calcium bismuth oxide (CaBiO2) (P-3, No. 147) was studied in ML-r2SCAN+rVV10, where its cohesive energy equals 4.8 eV/atom.
Within ML-r2SCAN+U+rVV10, rubidium mercury cobalt chloride (Rb2HgCoCl6) (Fm-3m, No. 225) is found to have a distance to the next valence band of its spin of 0.11 eV.